Machine-learning estimates, not calculations

We ran ML-estimated r2SCAN+rVV10 on an orthorhombic Hf<sub>3</sub>AlN(001)/trigonal BaMg<sub>2</sub>P<sub>2</sub>(0001) stack (remark: this method failed a lab check: work of separation) and found that its work of separation is 1.58 J/m². When R-3m Sb(0001) on Pm-3m ScRh3(100) is calculated with ML-estimated r2SCAN+rVV10, the work of separation is 2.78 J/m². When a hexagonal yttrium diboride (10-10)/tetragonal bismuth oxyselenide (101) stack is calculated with ML-estimated r2SCAN+rVV10 (remark: this method failed a lab check: work of separation), the work of separation is 2.24 J/m². When P42/mnm CoGa3(111) on R-3m SnSb2Te4(0001) is calculated with ML-estimated r2SCAN+rVV10 (remark: this method failed a lab check: work of separation), the work of separation is 0.75 J/m². We ran ML-estimated r2SCAN+rVV10 on a C15 PrMg<sub>2</sub>(100)/orthorhombic palladium monogermanide (101) stack and found that its work of separation is 2.62 J/m². When a hexagonal hafnium(10-10)/trigonal beryllium fluoride (10-10) stack is calculated with ML-estimated r2SCAN+rVV10 (remark: this method failed a lab check: work of separation), the work of separation is 1.45 J/m². We ran ML-estimated r2SCAN+rVV10 on P63/mcm Y5Si3(0001) on Pm-3m HoRh(111) and found that its work of separation is 3.35 J/m². We ran ML-estimated r2SCAN+rVV10 on an orthorhombic ditungsten carbide (010)/hexagonal Nb<sub>5</sub>N<sub>6</sub>(10-12) stack and found that its work of separation is 3.5 J/m². We ran ML-estimated r2SCAN+rVV10 on a trigonal CaMg<sub>2</sub>As<sub>2</sub>(0001)/orthorhombic tin sesquisulfide (001) stack and found that its work of separation is 0.47 J/m². We ran ML-estimated r2SCAN+rVV10 on a cubic lead selenide (100)/hexagonal cadmium selenide (10-10) stack and found that its work of separation is 0.4 J/m². When a cubic lanthanum(100)/hexagonal ZrNi<sub>3</sub>(10-10) stack is calculated with ML-estimated r2SCAN+rVV10, the work of separation is 3.3 J/m². We ran ML-estimated r2SCAN+rVV10 on a tetragonal tantalum phosphide (001)/B2 TbMg(111) stack and found that its work of separation is 3.21 J/m². We ran ML-estimated r2SCAN+rVV10 on a fcc gold(100)/hexagonal chromium aluminum carbide (10-10) stack and found that its work of separation is 2.02 J/m². When Im-3m V(100) on I4mm Pb2ZrTiO6(110) [perovskite (100)] is calculated with ML-estimated r2SCAN+rVV10 (remark: this method failed a lab check: work of separation), the work of separation is 3.13 J/m². We ran ML-estimated r2SCAN+rVV10 on a tetragonal titanium hydride (112)/tetragonal tungsten disilicide (101) stack and found that its work of separation is 2.5 J/m². We ran ML-estimated r2SCAN+rVV10 on P6/mmm ScB2(10-11) on Pnma BaCeO3(001) (remark: this method failed a lab check: work of separation) and found that its work of separation is 1.78 J/m². We ran ML-estimated r2SCAN+rVV10 on a L10 NbIr(101)/hexagonal ruthenium(10-10) stack and found that its work of separation is 5.26 J/m². When a cubic gallium antimonide (100)/titanium dioxide (100) (P4<sub>2</sub>/mnm) stack is calculated with ML-estimated r2SCAN+rVV10, the work of separation is 0.44 J/m². When a hexagonal Pt<sub>2</sub>B(10-10)/hexagonal tungsten mononitride (0001) stack is calculated with ML-estimated r2SCAN+rVV10, the work of separation is 5.39 J/m². When a cubic osmium monosilicide (110)/orthorhombic Ag<sub>2</sub>BaSnS<sub>4</sub>(001) stack is calculated with ML-estimated r2SCAN+rVV10, the work of separation is 1.72 J/m². We ran ML-estimated r2SCAN+rVV10 on an orthorhombic osmium diphosphide (101)/cubic strontium fluoride (110) stack and found that its work of separation is 0.42 J/m². When an orthorhombic SrSn(001)/hexagonal dysprosium(0001) stack is calculated with ML-estimated r2SCAN+rVV10, the work of separation is 1.48 J/m². We ran ML-estimated r2SCAN+rVV10 on a tetragonal zirconium monosulfide (001)/cubic sodium chloride (100) stack (remark: this method failed a lab check: work of separation) and found that its work of separation is 0.27 J/m². When a fcc cobalt(111)/fluorite-type mercuric fluoride (111) stack is calculated with ML-estimated r2SCAN+rVV10 (remark: this method failed a lab check: work of separation), the work of separation is 2.25 J/m². When a tetragonal strontium peroxide (001)/tetragonal NiSi<sub>3</sub>P<sub>4</sub>(100) stack is calculated with ML-estimated r2SCAN+rVV10, the work of separation is 1.59 J/m². We ran ML-estimated r2SCAN+rVV10 on a WC-type zirconium monotelluride (10-10)/pyrochlore bismuth ruthenate (111) stack and found that its work of separation is 0.63 J/m². We ran ML-estimated r2SCAN+rVV10 on a tantalum nitride (11-20) (P-6m2)/monoclinic Hf<sub>2</sub>Te(001) stack and found that its work of separation is 2.22 J/m². We ran ML-estimated r2SCAN+rVV10 on an orthorhombic lead(II) oxide (100)/rhombohedral cesium oxide (0001) stack and found that its work of separation is 0.3 J/m². When a trigonal silver subfluoride (10-10)/orthorhombic lanthanum yttrium oxide (100) stack is calculated with ML-estimated r2SCAN+rVV10 (remark: this method failed a lab check: work of separation), the work of separation is 1.72 J/m². We ran ML-estimated r2SCAN+rVV10 on Fm-3m K2O(111) on Fm-3m Na2O(110) and found that its work of separation is 0.54 J/m². When a hexagonal Hf<sub>5</sub>Ge<sub>3</sub>(10-10)/trigonal hafnium disulfide (0001) stack is calculated with ML-estimated r2SCAN+rVV10 (remark: this method failed a lab check: work of separation), the work of separation is 2.02 J/m². We ran ML-estimated r2SCAN+rVV10 on an orthorhombic Sr<sub>3</sub>GeO(010)/silica(001) (P4<sub>1</sub>2<sub>1</sub>2) stack and found that its work of separation is 3.17 J/m².